{"formula": "WSi deposited on a-HfSiO4", "xc": "ML-DFT (r2SCAN)", "remark": "a learned potential made the glass; this method failed a lab check", "effective work function [eV]": 4.41}
{"formula": "triclinic C7H6N4O4", "sg": "P-1, no. 2", "xc": "ML-DFT (r2SCAN)", "electronic dielectric constant": 3.17}
{"formula": "Ag(001) deposited on Ta2Si(112)", "xc": "ML-r2SCAN+rVV10", "remark": "this method failed a lab check", "interfacial cleavage energy [J/m²]": 2.60}
{"formula": "tetragonal Ca3LaAg9Ge3Rh4", "sg": "I4mm, no. 107", "xc": "ML-DFT (r2SCAN)", "bare plasma frequency ω_pl [eV]": 3.31}